Estimates, from a fitted model

For each compound: ML-estimated E_g [eV]; ML-estimated shear modulus [GPa]; ML-estimated Debye characteristic temperature [kelvins]; ML-estimated thermal conductivity κ [W/m·K]
EuMg2Bi1.6Sb0.4: 0.32 24.1 204 3.37
Zn₁.₂Fe₂.₈AgN₃ (zinc iron silver nitride): 0.92 58 397 5.9
orthorhombic SrAgAs₃S₆ [Fdd2, No. 43]: 2.00 14.7 220 0.56
Rb₄Sn₃F₁₆ (rubidium tin fluoride): 7.48 14.6 235 2.16
Y0.56Al0.44As: 1.10 37.0 306 3.34
CsAg₅(PS₄)₂: 2.61 12.6 191 0.258
Sr₃Ge(BiSe₄)₂: 0.93 19.7 196 0.437
Cd₃AgNbS₆ (cadmium silver niobium sulfide): 2.15 17.1 205 0.87
KRb₂Ag₃Te₃ (potassium rubidium silver telluride): 1.32 12.8 155 0.64
Rb2MgTe8Ge3: 1.00 9.0 143 0.57
monoclinic Zn₄GeO₆ [Cc, No. 9]: 3.59 41.7 411 7.4
KTaS₂O₇: 4.44 19.4 282 2.10
Cr3Bi2O12: 1.96 21.6 264 1.73
Ho₂SnS₅ (holmium tin sulfide): 1.52 39.0 299 1.40
Cs₂Zn₃Sn₂S₈ (cesium zinc tin sulfide): 3.00 14.3 206 0.96
YNb₃V₂PbO₁₅: 2.45 38.1 374 1.50